Estimates for ideal, clean interfaces

When Sc(0001) on top of tugarinovite-type MoO2(100) is calculated with estimated r2SCAN+rVV10 (remark: this method has passed no lab check, and failed one on pairs that react), the interfacial cleavage energy is 3.8 J m⁻².
When Ca(111) [Fm-3m] on TaN(10-10) [P-6m2] is calculated with estimated r2SCAN+rVV10, the work of separation (WoS) is 2.2 J m⁻².
We ran estimated r2SCAN+rVV10 on CdZnTe2(100) [P-4m2] [zincblende (110)] on RbCl(100) [Fm-3m] and found that its work of separation (WoS) is 0.2 J m⁻².
We ran estimated r2SCAN+rVV10 on Fm-3m Cu(100) on Pm-3m FeCo(110) and found that its work of separation (WoS) is 3.6 J m⁻².
We ran estimated r2SCAN+rVV10 on Nb3Se4(10-10) [P63/m] on Mo5Si3(101) [I4/mcm] and found that its work of separation (WoS) is 2.4 J m⁻².
When Mg(10-10) [P63/mmc] on TiSi2(010) [Cmcm] is calculated with estimated r2SCAN+rVV10, the work of separation (WoS) is 1.9 J m⁻².
We ran estimated r2SCAN+rVV10 on Zr(0001) on top of wurtzite-type BeO(10−10) (remark: this method failed a lab check: a work of adhesion's change between two substrates) and found that its interfacial cleavage energy is 1.2 J m⁻².
When NbSe3(10-1) [P21/m] on W(110) [Im-3m] is calculated with estimated r2SCAN+rVV10, the work of separation (WoS) is 1.8 J m⁻².